Surrogate-model predictions

Calculations on In on Zn's site next to Re on Zn's site in zinc-blende ZnSe with ML-predicted HSE06 (remark: shallow levels aren't counted) yield an energy of the +3/+2 transition above the valence band top of 0.06 eV. With surrogate r2SCAN, we obtain for H on interstitial sites with charge -1 in crystalline InGaZnO4, with Ga and Zn ordered in rows a rate-limiting migration barrier of 1.04 eV. Calculations on Sn migration by the interstitial mechanism in AlAs (F-43m) (zinc-blende, charge +2) with ML-estimated HSE06 yield a long-range migration barrier of 1.45 eV. With estimated r2SCAN, we obtain for Y on Ta moving with a neighbouring V_Ta in WC-type TaN an energy barrier for diffusion (excluding formation) of 3.92 eV. With ML-estimated HSE06, we obtain for the nearest-neighbour configuration of Mg at a site normally held by Si and the Al_Ge substitutional defect in zinc-blende SiGe (F-43m) (an ordered alloy) a binding energy for E_F pinned at the valence band's top of 0.6 eV. With ML-estimated HSE06, we obtain for a complex of substitutional Si on the Sb sublattice and an extra, interstitial Fe atom in zinc-blende GaSb a binding energy for E_F pinned at mid-gap of 0.29 eV. Calculations on an Au_C substitution next to substitutional silicon on the carbon sublattice in 4H-SiC with ML-estimated HSE06 yield an energy gain upon Au_C(0) + Si_C(0) → Au_C–Si_C(0) of 0.57 eV. With estimated HSE06, we obtain for the 1NN complex of an interstitial Co atom with W substituting for Ti in anatase TiO2 (I41/amd) a complex binding energy for total charge +4 of -0.46 eV. Calculations on a nearest-neighbor pair of an extra, interstitial Be atom and I replacing a N atom in beta-Si3N4 with surrogate HSE06 (remark: shallow levels aren't counted) yield a +2/0 ionization level above the VBM of 3.4 eV. With ML-predicted HSE06, we obtain for a nearest-neighbor pair of a Co_i interstitial and a Ge_Zr substitution in monoclinic ZrO2 (P21/c) a binding energy when E_F lies at the host's own trapped hole's level of 0.37 eV. With ML-HSE06, we obtain for the Cr_i defect immediately neighbouring Li on the Al sublattice in α-Al2O3 an association energy for Li_Al(-2) + Cr_i(+3) → Li_Al–Cr_i(+1) of 3.49 eV. With estimated HSE06, we obtain for K substituting for Ga paired with an extra, interstitial O atom in β-Ga2O3 (remark: shallow levels aren't counted) a 0/-1 thermodynamic level (from VBM) of 1.52 eV. Calculations on S on O's site next to interstitial F in zircon, ZrSiO4 with estimated HSE06 (remark: shallow levels aren't counted) yield a transition level above valence band (+1/-1) of 2.63 eV. With ML-predicted r2SCAN, we obtain for interstitial titanium diffusion in ZnS (F-43m) (zinc-blende, charge +3) a migration barrier of 1.43 eV. With surrogate HSE06, we obtain for S at a site normally held by C with the Bi_C substitutional defect as its nearest neighbour in diamond a complex binding energy with E_F at the conduction band's bottom of 2.6 eV. Calculations on a complex of Hf substituting for Ga and substitutional Nb on the In sublattice in CuAu-type InGaAs2 (an ordered alloy) with estimated HSE06 yield a Fermi-level-dependent binding energy at the valence band's top of -0.46 eV. With estimated HSE06, we obtain for a complex of B at a Zn site and Li on the Zn site in wurtzite ZnO (P63mc) a binding energy in the neutral charge state of 3.03 eV. Calculations on the nearest-neighbour configuration of a single Li interstitial and F occupying one O site in alpha-quartz SiO2 with ML-estimated HSE06 (remark: shallow levels aren't counted) yield a +2/0 level relative to the VBM of 3.75 eV. With estimated HSE06, we obtain for the first-neighbour pair formed by the Br_As substitutional defect and the H_i defect in zinc-blende BAs a binding energy (positive if they attract) (between neutral defects) of 1.64 eV. Calculations on a complex of a Be_i interstitial and interstitial Cl in bulk hexagonal BN with surrogate HSE06 (remark: shallow levels aren't counted) yield a ε(+1/-1) − E_V of 4.58 eV. Calculations on the nearest-neighbour pair of the Zr_Si substitutional defect and Fe substituting for Si in hafnon, HfSiO4 with surrogate HSE06 yield a reaction energy gain for Fe_Si(+2) + Zr_Si(0) → Fe_Si–Zr_Si(+2) of 0.19 eV. Calculations on the C_i-Cu_i complex in bulk 2H-WSe2 with ML-estimated HSE06 (remark: shallow levels aren't counted) yield a transition level above valence band (+2/+1) of 0.4 eV. With ML-HSE06, we obtain for a fluorine atom at an interstitial site next to interstitial nitrogen in monoclinic HfO2 a binding energy (positive if they attract) (Fermi level at the conduction band's bottom) of -0.1 eV. With ML-r2SCAN, we obtain for Mn interstitial with charge +4 in SnO2 (P42/mnm) (rutile) a migration energy of 1.09 eV.